Estimates from a network trained on simulations for known or invented materials (not simulated directly):

P21/c BaO2H2(001) on P63mc GaN(10-10) / ML-r2SCAN+rVV10 with HSE06 band edges / valence band offset Ev(BaO₂H₂) − Ev(GaN): -1.98 eV
monoclinic Ga₂O₃(100) covered by cubic SrTiO₃(100) / ML-r2SCAN+rVV10 with HSE06 band edges / valence band offset Ev(SrTiO₃) − Ev(Ga₂O₃): 0.54 eV
R-3c Ga2O3(01-12) on Pna21 MgSiN2(010), fit 2 / ML-r2SCAN+rVV10 with HSE06 band edges / valence band offset Ev(Ga₂O₃) − Ev(MgSiN₂): -1.00 eV
cubic SrTiO₃(100) covered by monoclinic V₂O₅(001) / ML-r2SCAN+rVV10 with HSE06 band edges / valence band offset Ev(V₂O₅) − Ev(SrTiO₃): -1.84 eV
orthorhombic MgB₇(010) covered by tetragonal MgF₂(110) / ML-r2SCAN+rVV10 with HSE06 band edges / valence band offset Ev(MgF₂) − Ev(MgB₇): -6.41 eV
cubic Ge(100) covered by orthorhombic Sn₂S₃(001) / ML-r2SCAN+rVV10 with HSE06 band edges / valence band offset Ev(Sn₂S₃) − Ev(Ge): -0.77 eV
I41/a SrMoO4(112) on I-42d CuInSe2(101) / ML-r2SCAN+rVV10 with HSE06 band edges / valence band offset Ev(SrMoO₄) − Ev(CuInSe₂): -3.50 eV
Fm-3m PbTe(100) on R-3c RhF3(10-14) / ML-r2SCAN+rVV10 with HSE06 band edges / valence band offset Ev(PbTe) − Ev(RhF₃): 1.38 eV
tetragonal HfO₂(100) covered by triclinic Ca₂V₂O₇(101) / ML-r2SCAN+rVV10 with HSE06 band edges / valence band offset Ev(Ca₂V₂O₇) − Ev(HfO₂): -0.43 eV
orthorhombic LaFeO₃(110) covered by cubic LiF(100) / ML-r2SCAN+rVV10 with HSE06 band edges / valence band offset Ev(LiF) − Ev(LaFeO₃): -3.39 eV
cubic SrN₂O₆(100) covered by cubic MgIn₂S₄(100) / ML-r2SCAN+rVV10 with HSE06 band edges / valence band offset Ev(MgIn₂S₄) − Ev(SrN₂O₆): 2.55 eV
P-4m2 InGaAs2(112) [zincblende (110)] on Fd-3m CoCr2O4(100) / ML-r2SCAN+rVV10 with HSE06 band edges / valence band offset Ev(InGaAs₂) − Ev(CoCr₂O₄): 1.59 eV
I41/a SrMoO4(001) on F-43m VFeSb(110) / ML-r2SCAN+rVV10 with HSE06 band edges / valence band offset Ev(SrMoO₄) − Ev(VFeSb): -3.83 eV
tetragonal SrWO₄(001) covered by tetragonal ZnGeAs₂(100) / ML-r2SCAN+rVV10 with HSE06 band edges / valence band offset Ev(ZnGeAs₂) − Ev(SrWO₄): 4.45 eV
orthorhombic K₂S₃(110) covered by cubic Cs₂TeCl₆(110) / ML-r2SCAN+rVV10 with HSE06 band edges / valence band offset Ev(Cs₂TeCl₆) − Ev(K₂S₃): -2.11 eV
trigonal SnSe₂(0001) covered by orthorhombic OsSb₂(101) / ML-r2SCAN+rVV10 with HSE06 band edges / valence band offset Ev(OsSb₂) − Ev(SnSe₂): 0.72 eV
Fm-3m BaS(100) on P42/mnm SnO2(100), fit 4 / ML-r2SCAN+rVV10 with HSE06 band edges / valence band offset Ev(BaS) − Ev(SnO₂): 2.44 eV
tetragonal CaMoO₄(001) covered by rhombohedral MgTiO₃(0001) / ML-r2SCAN+rVV10 with HSE06 band edges / valence band offset Ev(MgTiO₃) − Ev(CaMoO₄): 1.06 eV
Fm-3m RbCl(110) on P-1 In4Sn3O12(001) / ML-r2SCAN+rVV10 with HSE06 band edges / valence band offset Ev(RbCl) − Ev(In₄Sn₃O₁₂): -0.31 eV
rhombohedral RbIO₃(112̄0) covered by orthorhombic YAlO₃(100), lattice match 2 / ML-r2SCAN+rVV10 with HSE06 band edges / valence band offset Ev(YAlO₃) − Ev(RbIO₃): -0.06 eV
P21/c Ca3WO6(10-1) on Fd-3m Ge(110) / ML-r2SCAN+rVV10 with HSE06 band edges / valence band offset Ev(Ca₃WO₆) − Ev(Ge): -4.07 eV
P-6m2 InSe(0001) on P3221 SiO2(10-10) / ML-r2SCAN+rVV10 with HSE06 band edges / valence band offset Ev(InSe) − Ev(SiO₂): 3.56 eV
cubic Ca₂Ta₂O₇(100) covered by cubic Ge(111) / ML-r2SCAN+rVV10 with HSE06 band edges / valence band offset Ev(Ge) − Ev(Ca₂Ta₂O₇): 2.06 eV
Pnma Na2S5(110) on Pm-3m KZnF3(100) / ML-r2SCAN+rVV10 with HSE06 band edges / valence band offset Ev(Na₂S₅) − Ev(KZnF₃): 2.86 eV